Machine-learning estimates (not first-principles results)

When monolayer BiOCl on W(110) is calculated with ML-r2SCAN+rVV10 with HSE06 band edges (remark: this method failed a lab check), the n-SBH is -0.41 eV.
When single-layer palladium diselenide supported on titanium nitride (100) is calculated with ML-r2SCAN+rVV10 with HSE06 band edges (remark: this method failed a lab check), the n-SBH is 0.66 eV.